{"formula": "Ba3SrMg8As6N2", "sg": "P-1", "xc": "ML-r2SCAN+rVV10", "G-modulus [GPa]": 39.0}
{"formula": "AlSnMn2O6", "sg": "P1", "case": "at a temperature of 300 K", "xc": "ML-r2SCAN+U", "isotopically pure lattice thermal conductivity [W m-1 K-1]": 7.7}
{"formula": "ScTiC2", "sg": "R-3m", "xc": "ML-DFT (PBEsol)", "predicted electronic band gap [eV]": 0.00}
{"formula": "Ca5Au3/SiGe(110) stack", "xc": "ML-r2SCAN with HSE06 band edges", "remark": "this method failed a lab check", "n-type SBH [eV]": 0.69}
{"formula": "Pt3PdSn3Ni2Sr3", "sg": "P-1", "case": "(001) slab", "xc": "ML-r2SCAN meta-GGA", "E_surf [J m-2]": 0.87}
{"formula": "a-Si–Ta–Al–P–O (13.3 at.% Si, 7.5 at.% Ta, 6.8 at.% Al, 4.9 at.% P and 67.6 at.% O)", "xc": "ML-r2SCAN+rVV10", "remark": "a learned potential made the glass", "Young's modulus [GPa]": 68}
{"formula": "Ba2CuO3", "sg": "C2/c", "case": "Cu migration by the vacancy mechanism, charge: 2, path: the easiest", "xc": "ML-r2SCAN on a learned potential's paths", "diffusion barrier [eV]": 2.09}
{"formula": "MgSb2Se4", "sg": "Pnma", "xc": "ML-r2SCAN+rVV10", "m_h [m0]": 0.96}
{"formula": "Ti3Pd5 on AlP(001)", "xc": "ML-r2SCAN meta-GGA", "interface energy per unit area [J m-2]": 0.48}
{"formula": "Ce4O4Br3Cl", "sg": "Amm2", "case": "(100) slab, from the bulk band edges", "xc": "ML-r2SCAN+rVV10", "valence band maximum below the vacuum level [eV]": 4.32}
{"formula": "V3Se4", "sg": "P-6m2", "case": "(10-10) slab", "xc": "ML-r2SCAN meta-GGA", "E_surf [J m-2]": 0.76}
{"formula": "Al2CoSe4", "sg": "P-3m1", "xc": "ML-r2SCAN+rVV10", "G-modulus [GPa]": 21.6}
{"formula": "RbHoSe2(10-14) with a hafnium germanate (001) overlayer", "xc": "ML-r2SCAN+rVV10", "remark": "this method failed a lab check", "separation work [J m-2]": 0.67}
{"formula": "VAl3Zr3", "sg": "Fd-3m", "xc": "ML-DFT (PBEsol)", "electrical resistivity at 300 K [μΩ cm]": 164}
{"formula": "CoCu4Ca", "sg": "Cmmm", "xc": "ML-r2SCAN meta-GGA", "E_form [eV atom⁻¹]": -0.01}
{"formula": "Fe6LiGe6", "sg": "Immm", "case": "(107) slab", "xc": "ML-DFT (PBEsol)", "workfunction [eV]": 4.48}
{"formula": "HfGa9Ni12Ge6", "sg": "R3", "case": "(10-14) surface", "xc": "ML-DFT (PBEsol)", "workfunction [eV]": 4.50}
{"formula": "palladium(111)/tetragonal zirconia-structured hafnium oxide (101) interface", "xc": "ML-r2SCAN+rVV10 with HSE06 band edges", "n-type SBH [eV]": 3.03}
{"formula": "Ag", "sg": "Fm-3m", "case": "dilute In solute", "xc": "ML-r2SCAN meta-GGA", "E_sol relative to the pure solute element [eV]": -0.28}
{"formula": "Cu6SiP", "sg": "P-6m2", "xc": "ML-r2SCAN, quasi-harmonic to first order", "direction-averaged linear expansion coefficient α_L(300 K) computed with the r2SCAN functional [ppm/°C]": 19.1}
{"formula": "PdSn7W8O32", "sg": "C2", "xc": "ML-r2SCAN meta-GGA", "predicted electronic band gap [eV]": 1.07}
{"formula": "Pb12CuMg3Se4S12", "sg": "P1", "xc": "ML-r2SCAN+rVV10", "G-modulus [GPa]": 21.0}
{"formula": "BeZn2O2Br2", "sg": "P-4m2", "xc": "an ML model of a calculation of effective masses (r2SCAN on HSE06's structure, without spin-orbit coupling)", "average effective mass of holes [m0]": 1.41}
{"formula": "a-MgSbSe (atomic ratio Mg:Sb:Se = 25:27:48)", "xc": "ML-r2SCAN+rVV10", "remark": "a learned potential made the glass", "energy of formation [eV atom⁻¹]": -0.66}